Formula, Symmetry, Case, Method, Remark, Result
amorphous In42W22Al18Sn18 oxide, -, -, ML-r2SCAN, a learned potential made the glass, ε(0) 13.9
Si1−xGex (x = 0.96875)/Si0.65625Ge0.25Sn0.09375 interface grown on GaAs(001), -, -, ML-HSE06 + spin-orbit coupling, this method failed a lab check, valence band offset Ev(Si0.03125Ge0.96875) − Ev(Si0.65625Ge0.25Sn0.09375) 0.35 eV
tetragonal Si3Ge(110) [diamond structure (100)] on a tetragonal CuGaS2(110) substrate, -, -, ML-r²SCAN+rVV10 with HSE06 band edges, -, valence band offset Ev(Si3Ge) − Ev(CuGaS2) 0.84 eV
rhombohedral LiTi3Pb3Br19, R-3, -, ML-r2SCAN, -, ε∞ (r2SCAN) 4.91
triclinic Ba3Sb2O2(PO4)4, P-1, interstitial oxygen, ML-r²SCAN with HSE06 band edges, further charges may be stable, (+/0) defect level above the top of the valence band 1.35 eV
tetragonal BaZn2Ga2, P4/nmm, "vacancy-mediated barium self-diffusion, path: the easiest", ML-r²SCAN on a learned potential's paths, -, migration barrier 1.97 eV
monoclinic MgSn3S4, Pm, chromium atom occupying a magnesium lattice site, ML-DD-RSH-CAM, further charges may be stable, (0/−) defect level above the top of the valence band 0.79 eV
tetragonal LaCoPt5Sn, P4/mmm, -, ML-r2SCAN, -, B0 167 GPa
cubic ZnSe(100)/tetragonal AgGaS2(101), -, -, ML-r²SCAN+rVV10, this method failed a lab check, work of separation (WoS) 0.78 J m⁻²
monoclinic Hf2(SeO3)2(SeO4), C2/c, (2 1 -1) facet, an ML model of the study of adsorption in HSE06 (starting from r²SCAN+rVV10's structures), -, DFT-HSE06 adsorption energy of atomic hydrogen 0.73 eV
monoclinic RbCOF3, P2_1/c, -, ML-r2SCAN, -, low-frequency dielectric constant 4.52
tetragonal Na7LiNb3Pd, P4_2/n, (1 1 0) facet, ML-r²SCAN+rVV10, -, WF 2.64 eV
monoclinic Sc2Si4O11, C2, -, ML-r²SCAN+U, -, hole mass 5.8 m₀
triclinic ScFe16O32, P1, -, ML-r²SCAN+U, -, E_form -1.47 eV atom⁻¹
cubic FeMg3, Fm-3m, -, ML-r2SCAN, without LO-TO splitting, highest-frequency Γ mode without LO–TO splitting 314 cm^-1
monoclinic Sc4SeS5, C2/m, interstitial hydrogen, ML-DD-RSH-CAM, further charges may be stable, (+/0) defect level above the top of the valence band 1.25 eV
Na2LiAlP2, Ibam, -, ML-HSE06, -, predicted band gap 2.49 eV
Pb(111)/diamond-type C(110), -, -, ML-r²SCAN+rVV10, this method failed a lab check, interfacial cleavage energy 1.95 J m⁻²
amorphous Nb61Ge39 oxide, -, -, ML-r²SCAN with HSE06's shift, a learned potential made the glass; this method failed a lab check, predicted optical band gap Eg from the Tauc plot 4.47 eV
cubic Mg3BiN, Pm-3m, -, ML-r2SCAN, -, hole mass 0.34 m₀
tetragonal Zn3P2(101)/X1-La2SiO5(10-1), -, -, ML-r²SCAN+rVV10, this method failed a lab check, work of separation (WoS) 0.91 J m⁻²
monoclinic Cs2Cd2Se2S, C2/m, -, ML-HSE06, -, predicted band gap 2.57 eV
PtTe2–ML MoS2 interface, -, -, ML-r²SCAN+rVV10, -, Wad (unrelaxed) 0.28 J m⁻²
rhombohedral Co3O24Ge5, R-3m, (10-14) facet, ML-r2SCAN, -, γ_surf 0.48 J m⁻²